Neural-network predictions for possibly hypothetical materials

## crystalline Au<sub>3</sub>V gate on Al<sub>2</sub>O<sub>3</sub>, with 7 interfacial O atoms per nm²
ML-r²SCAN results
remark: a learned potential made the glass; this method failed a lab check
effective workfunction Φ<sub>eff</sub>: 6.0 eV

## Pb<sub>3</sub>Ru gate on Al<sub>2</sub>O<sub>3</sub>
ML-r²SCAN results
remark: a learned potential made the glass; this method failed a lab check
effective workfunction Φ<sub>eff</sub>: 4.1 eV

## crystalline W<sub>3</sub>Al gate on HfO<sub>2</sub>, with 4.5 interfacial O atoms per nm²
ML-r²SCAN results
remark: a learned potential made the glass; this method failed a lab check
effective workfunction Φ<sub>eff</sub>: 4.1 eV

## MoSr gate on HfO<sub>2</sub>
ML-r²SCAN results
remark: a learned potential made the glass; this method failed a lab check
effective workfunction Φ<sub>eff</sub>: 3.3 eV

## CuZr gate on HfO<sub>2</sub>, with 7 interfacial O atoms per nm²
ML-r²SCAN results
remark: a learned potential made the glass; this method failed a lab check
effective workfunction Φ<sub>eff</sub>: 3.7 eV

## crystalline WVC2 on amorphous HfO2
ML-r²SCAN results
remark: a learned potential made the glass; this method failed a lab check
effective workfunction Φ<sub>eff</sub>: 4.4 eV

## crystalline Sc<sub>3</sub>NbN<sub>4</sub> gate on Al<sub>2</sub>O<sub>3</sub>
ML-r²SCAN results
remark: a learned potential made the glass; this method failed a lab check
effective workfunction Φ<sub>eff</sub>: 3.3 eV

## crystalline Hf<sub>3</sub>ZrN<sub>4</sub> gate on HfO<sub>2</sub>, with 2 interfacial O atoms per nm²
ML-r²SCAN results
remark: a learned potential made the glass; this method failed a lab check
effective workfunction Φ<sub>eff</sub>: 3.6 eV

## crystalline Ru3Ni on amorphous HfO2
ML-r²SCAN results
remark: a learned potential made the glass; this method failed a lab check
effective workfunction Φ<sub>eff</sub>: 4.6 eV

## crystalline V<sub>3</sub>NbC<sub>4</sub> gate on HfO<sub>2</sub>
ML-r²SCAN results
remark: a learned potential made the glass; this method failed a lab check
effective workfunction Φ<sub>eff</sub>: 4.4 eV

## HfRu gate on SiO<sub>2</sub>
ML-r²SCAN results
remark: a learned potential made the glass; this method failed a lab check
effective workfunction Φ<sub>eff</sub>: 3.8 eV

## largely disordered Pt<sub>3</sub>Zr gate on ZrO<sub>2</sub>, with 4.5 interfacial O atoms per nm²
ML-r²SCAN results
remark: a learned potential made the glass; this method failed a lab check
effective workfunction Φ<sub>eff</sub>: 4.7 eV